# Learned estimates of DFT results for real and hypothetical materials (not simulated directly)

ML-HSE06 run on AlBa3Ge3O14RbZn2 (P21, #4) finished: predicted E_g = 3.95 eV
ML-r²SCAN+rVV10 with HSE06 band edges run on MgCl2(0001) on top of Ag2ZnSiS4(010) finished: valence band offset ΔE_v (positive if lower in the substrate) = -2.33 eV
ML-r²SCAN run on amorphous Ti54Zr41Nb5 oxide (remark: a learned potential made the glass) finished: ε_s = 27.3
ML-r²SCAN run on Cs3Ir4P4 (I4/mmm, #139) finished: intraband plasma frequency = 2.80 eV
ML-r²SCAN run on (10-2) dicalcium diborate surface (P-1, #2), from the bulk band edges finished: ionization energy = 5.94 eV
ML-r²SCAN+rVV10 run on amorphous Al46B23Ba22Si9 oxide (remark: a learned potential made the glass) finished: gravimetric density = 3.41 g/cc
ML-r²SCAN+rVV10 run on MgB2(10−11) covered by Ag(111) (remark: this method failed a lab check) finished: separation work = 2.02 J m⁻²
ML-r²SCAN+rVV10 with HSE06 band edges run on Ti(10-11)/single-layer arsenene contact (remark: this method failed a lab check) finished: Schottky barrier height for electrons = 1.26 eV